Properties predicted by machine learning for possibly hypothetical materials:

Task: estimate the ML-BEEF-vdW, on RPBE's structures result for the (20-21) surface of ZrTa2GaC2 [P63/mmc].
Answer: S adsorption energy (BEEF-vdW) -2.63 eV

Task: estimate the ML-r²SCAN result for the (11-20) surface of HgBe2Te3 [P63mc].
Answer: ionization potential (IP) 5.35 eV